Estimated by a model fitted to DFT

When migration of the Cr interstitial in monoclinic HfO₂ (q=+1) is calculated with estimated r2SCAN, the migration barrier is 2.92 eV.